Learned estimates of DFT results for known or invented materials

We ran ML-r²SCAN on monoclinic WRbF6 (space group C2/m, monoclinic) and found that its estimated VBM–CBM gap is 0.94 eV.
When Ti14NbN15O8 (space group C2/c) is calculated with ML-r²SCAN, the estimated VBM–CBM gap is 0.87 eV.